Machine-learning estimates, not calculations

Within surrogate HSE06, As on Te's site next to interstitial vanadium (V, which isn't a vacancy) in zinc-blende CdTe [F-43m] (remark: shallow levels aren't counted) is found to have a charge-state transition level (+/0) referenced to the VBM of 0.77 eV. The I-on-O substitution paired with Fe at a site normally held by Hf at nearest-neighbour distance in HfZrO4 [Pc] (an ordered alloy) was studied in ML-predicted HSE06 (remark: shallow levels aren't counted), where its ε(0/-1) − E_V equals 2.97 eV.